Estimates for ideal, clean interfaces

{"compound": "Pnma GeS (100) deposited on I4₁/a CaZnF₄ (112)", "method": "ML-r2SCAN+rVV10", "work of interfacial separation [J m-2]": 0.34}
{"compound": "Pm-3m FeCo(110) on R-3m TlSbTe2(0001)", "method": "ML-r2SCAN+rVV10", "remark": "this method failed a lab check: work of separation", "work of interfacial separation [J m-2]": 0.77}
{"compound": "Im-3m V(100) on I4/m Nb4N5(100)", "method": "ML-r2SCAN+rVV10", "work of interfacial separation [J m-2]": 4.82}
{"compound": "Fm-3m Ag(111) on Fm-3m BaO(100)", "method": "ML-r2SCAN+rVV10", "remark": "this method failed a lab check: work of separation", "work of interfacial separation [J m-2]": 0.63}
{"compound": "P2₁/c Ba₂TiO₄ (101̄) deposited on I4̄2m Zr₃GeO₈ (001)", "method": "ML-r2SCAN+rVV10", "work of interfacial separation [J m-2]": 1.52}
{"compound": "P6₃/mmc K₃Bi (0001) deposited on Fm3̄m SrSe (100)", "method": "ML-r2SCAN+rVV10", "work of interfacial separation [J m-2]": 0.27}
{"compound": "Pm-3m VTc(110) on Pnma LaYO3(100)", "method": "ML-r2SCAN+rVV10", "remark": "this method failed a lab check: work of separation", "work of interfacial separation [J m-2]": 2.03}
{"compound": "Pm-3m ScRh3(111) on Cmcm CaAg(010)", "method": "ML-r2SCAN+rVV10", "work of interfacial separation [J m-2]": 2.31}
{"compound": "Fm-3m Ni(100) on P-6m2 WN(0001)", "method": "ML-r2SCAN+rVV10", "work of interfacial separation [J m-2]": 6.1}
{"compound": "P6̄m2 MoC (101̄0) deposited on I4₁/amd WB (001)", "method": "ML-r2SCAN+rVV10", "work of interfacial separation [J m-2]": 4.92}
{"compound": "I4/m Ti₄O₅ (100) deposited on I4₁/amd YSi₂ (001)", "method": "ML-r2SCAN+rVV10", "work of interfacial separation [J m-2]": 2.11}
{"compound": "P6₃/mcm Hf₅Ge₃ (101̄0) deposited on P4/nmm BiOI (001)", "method": "ML-r2SCAN+rVV10", "remark": "this method failed a lab check: work of separation", "work of interfacial separation [J m-2]": 1.05}
{"compound": "P2₁/c Pd₇Se₂ (101̄) deposited on Cmc2₁ Ca₃Ti₂O₇ (100)", "method": "ML-r2SCAN+rVV10", "remark": "this method failed a lab check: work of separation", "work of interfacial separation [J m-2]": 1.18}
{"compound": "Fd3̄m LuIr₂ (111) deposited on I4/mmm In (101)", "method": "ML-r2SCAN+rVV10", "work of interfacial separation [J m-2]": 2.5}
{"compound": "Y(0001) on Al-ended V2AlC(0001) (211 MAX structure)", "method": "ML-r2SCAN+rVV10", "remark": "this method has passed no lab check, and failed one on pairs that react", "work of separation (WoS) [J m-2]": 2.75}
{"compound": "Sb(0001) on CaO(110) (rock salt structure)", "method": "ML-r2SCAN+rVV10", "remark": "this method failed a lab check: a work of adhesion's change between two substrates", "work of separation (WoS) [J m-2]": 0.65}
{"compound": "Ca(111) on Si2N2O(110) (sinoite structure)", "method": "ML-r2SCAN+rVV10", "remark": "this method failed its lab check", "work of separation (WoS) [J m-2]": 2.44}
{"compound": "Pm3̄m SrZrO₃ (100) deposited on F4̄3m InAs (100)", "method": "ML-r2SCAN+rVV10", "work of interfacial separation [J m-2]": 1.21}
{"compound": "Fm3̄m Ag (110) deposited on Pna2₁ ZnCl₂ (010)", "method": "ML-r2SCAN+rVV10", "remark": "this method failed a lab check: work of separation", "work of interfacial separation [J m-2]": 0.68}
{"compound": "Fm3̄m ZrO₂ (110) deposited on Pnma YF₃ (010)", "method": "ML-r2SCAN+rVV10", "work of interfacial separation [J m-2]": 1.24}
{"compound": "P4₂/mnm GeO₂ (110) deposited on R3̄m NiCl₂ (0001)", "method": "ML-r2SCAN+rVV10", "work of interfacial separation [J m-2]": 0.25}
{"compound": "Pbcn Mo₂C (010) deposited on I4/mcm W₅Si₃ (101)", "method": "ML-r2SCAN+rVV10", "work of interfacial separation [J m-2]": 5.37}
{"compound": "Pnma Ca₂Ge (001) deposited on P6₃mc AlN (101̄0)", "method": "ML-r2SCAN+rVV10", "work of interfacial separation [J m-2]": 1.64}
{"compound": "Fd-3m NdMg2(100) on F-43m ZnTe(100)", "method": "ML-r2SCAN+rVV10", "remark": "this method failed a lab check: work of separation", "work of interfacial separation [J m-2]": 1.93}